* hexagonal Fe2La2Si3 (P6_3/mmc): ML-r²SCAN absolute value of the spin polarization at EF 0.4 %
* tetragonal V2Ti4AlPb (I4_1/amd): ML-r²SCAN absolute value of the spin polarization at EF 0.2 %
* orthorhombic Fe2Mn3ZnIn2 (Amm2): ML-r²SCAN absolute value of the spin polarization at EF 3.3 %
* tetragonal Ir3Sb4 (I4/mmm): ML-r²SCAN absolute value of the spin polarization at EF 3.6 %
* tetragonal Hf5CuSn2 (I4/mcm): ML-GGA-PBEsol absolute value of the spin polarization at EF 6.2 %
* tetragonal LaNi2Al2 (I4/mmm): ML-r²SCAN absolute value of the spin polarization at EF 3.7 %
* CaBaFeRu3As4 (P31m): ML-r²SCAN absolute value of the spin polarization at EF 0.4 %
* orthorhombic ordered MnSn0.5Ge0.5 (Cmcm): ML-r²SCAN absolute value of the spin polarization at EF 4.6 %